Output of a DFT surrogate for real and hypothetical materials (not calculations).

[ML-r²SCAN] ZrZnN2 (Cmcm, no. 63): atomization energy per atom = 5.2 eV per atom
[ML-r²SCAN] CsNa5F6 (C2/m, no. 12): atomization energy per atom = 3.8 eV per atom
[ML-r²SCAN] Au3Zn2Ga (P-3m1, no. 164): atomization energy per atom = 2.8 eV per atom
[ML-r²SCAN] Ba21YAg13Pt2Au3 (P4_1, no. 76): atomization energy per atom = 3.0 eV per atom
[ML-r²SCAN] BiCeAs (P4/nmm, no. 129): atomization energy per atom = 4.2 eV per atom
[ML-r²SCAN] OsCu3 (C2/m, no. 12): atomization energy per atom = 4.8 eV per atom
[ML-r²SCAN] FrP3O8 (P-3, no. 147): atomization energy per atom = 5.1 eV per atom
[ML-r²SCAN] CaAl4O7 (P6_3/m, no. 176): atomization energy per atom = 6.3 eV per atom
[ML-r2SCAN+rVV10] ScSBr (Pmmn): atomization energy per atom = 5.1 eV per atom
[ML-r²SCAN] Na3Mg2YO6 (C2/m, no. 12): atomization energy per atom = 4.6 eV per atom
[ML-r²SCAN] ScLuGe2 (P2/c, no. 13): atomization energy per atom = 4.9 eV per atom
[ML-r²SCAN] CuMnIrS3 (P2/m): atomization energy per atom = 4.4 eV per atom
[ML-r2SCAN+rVV10] Zr2BiSi (R-3m, no. 166): atomization energy per atom = 5.5 eV per atom
[ML-r²SCAN] Ce9Sc3Sb8S4 (Fmmm, no. 69): atomization energy per atom = 5.0 eV per atom
[ML-r2SCAN+rVV10] Mg2Si2Pt3AuS8 (Cc, no. 9): atomization energy per atom = 4.5 eV per atom
[ML-r²SCAN] Mn3ZrZn12 (P4/mmm, no. 123): atomization energy per atom = 2.2 eV per atom
[ML-r2SCAN+rVV10] SrHgSiS4 (Pnn2): atomization energy per atom = 4.0 eV per atom
[ML-r²SCAN] Sc6Zn9Ni4Ru9 (P4_2/mcm, no. 132): atomization energy per atom = 4.4 eV per atom
[ML-r²SCAN] BaLi2YAu8 (I4mm, no. 107): atomization energy per atom = 3.6 eV per atom
[ML-r2SCAN+rVV10] K2CuVSe4 (Fddd, no. 70): atomization energy per atom = 3.8 eV per atom
[ML-r²SCAN] Sc2Sr3Ge2As3 (P4/mnc, no. 128): atomization energy per atom = 4.1 eV per atom
[ML-r²SCAN] Nb2V2GaSnC2 (P4/mmm, no. 123): atomization energy per atom = 5.9 eV per atom
[ML-r²SCAN] NbAgGa (P6_3/mmc, no. 194): atomization energy per atom = 4.0 eV per atom
[ML-r²SCAN] Y3In5O12 (Ia-3d): atomization energy per atom = 5.4 eV per atom